compound; space group; functional; imaginary part of the dielectric constant at a wavelength of 633 nm
Ca6PrSi6Hg4Pt2; C2/m, No. 12; ML-r2SCAN; 15